Every entry in this file is a machine-learned estimate of what the listed functional would return, not a calculated or measured result. Some random noise has been added.

Estimated binding energy (positive if they attract) (between neutral defects) for a Coᵢ-W_Ge pair in rutile germanium dioxide (P4₂/mnm) (ML-predicted DFT-HSE06): 1.7 eV.
Entry for Sc on the Te sublattice as a nearest neighbour of an extra Cl atom on the monolayer in single-layer MoTe₂: ML-predicted DFT-HSE06 neutral binding energy (referenced to the two isolated neutral defects, positive if pairing is favoured) = 3.2 eV.
Checked the ML-predicted DFT-HSE06 association energy (isolated defects minus complex) for neutral pair from neutral constituents for a Cl–P defect pair (Cl_{O}–P_{Zr}) in ZrSiO₄ (I4₁/amd) and got about 3.2 eV.
As for an Au–Bi defect pair (Auᵢ–Bi_C) in 4H-SiC, the binding energy of the complex for neutral defects (> 0 is attractive) with ML-predicted DFT-HSE06 comes out at 2.0 eV.
When a zirconium atom occupying a magnesium lattice site neighboring a hydrogen atom occupying an oxygen lattice site in rock salt magnesium oxide is treated with ML-predicted DFT-HSE06, the complex binding energy for neutral defects (isolated defects minus complex) is about 2.93 eV.
Going by ML-predicted DFT-HSE06, the pairing energy for neutral defects (positive = bound) for interstitial C next to interstitial F in zinc-blende AlAs (F-43m) should be 1.4 eV.
For reference, the ML-predicted DFT-HSE06 pair stabilization energy (energy saved by combining two neutral defects into a neutral complex) for a defect pair in single-layer MoSe₂ with substitutional Be on the Mo site next to the Li adatom is about 2.10 eV.
The binding energy Eb for neutral pair from neutral constituents (> 0 is attractive) obtained with ML-predicted DFT-HSE06 for a Ti_Ga-Pt_i pair in CuAu-I ordered InGaAs2 (#115, ordered mixed crystal) is 1.08 eV.
With the ML-predicted DFT-HSE06 functional, the pairing energy (isolated defects minus complex) for neutral defects for a defect pair of a substitutional Na impurity at the Cu site and a Li interstitial defect in Cu2O (copper oxide) (Pn-3m) works out to about 1.59 eV.
For reference, the ML-predicted DFT-HSE06 binding energy (positive if they attract) (between neutral defects) for a Sb<sub>S</sub>-Li<sub>i</sub> pair in zinc-blende ZnS (F-43m) is 2.51 eV.
ML-predicted DFT-HSE06 | Br on As's site next to interstitial Ti in zinc-blende AlAs (F-43m) | Eb (energy cost of separating the pair) for neutral pair from neutral constituents | 0.1 eV
As for a complex of nitrogen at an interstitial site and sulfur on the oxygen site in bixbyite In₂O₃ (Ia3̄, #206), the association energy (positive if bound) for neutral pair from neutral constituents with ML-predicted DFT-HSE06 comes out at 0.74 eV.
Using ML-predicted DFT-HSE06, we find that the binding energy (positive if they attract) (between neutral defects) for the N-Al pair (N<sub>i</sub>–Al<sub>i</sub>) in θ-Al<sub>2</sub>O<sub>3</sub> (C2/m) is 6.1 eV.
